A fitted model's guesses for known or invented materials (not first-principles results)

We ran ML-r²SCAN+rVV10 on Ca3PN (110) with a GaP (110) overlayer (remark: this method failed a lab check) and found that its work of separation is 0.85 J/m2.